Surrogate-model predictions

{"compound": "Cr(110) coating on thortveitite-type Y2Si2O7(111)", "method": "ML-r²SCAN+rVV10", "remark": "this method failed a lab check: a work of adhesion's change between two substrates", "work of separation W_sep [J/m2]": 1.58}
{"compound": "V(110) (Im-3m) deposited on Pt3Ge2(001) (Pnma)", "method": "ML-r²SCAN+rVV10", "work of separation W_sep [J/m2]": 3.78}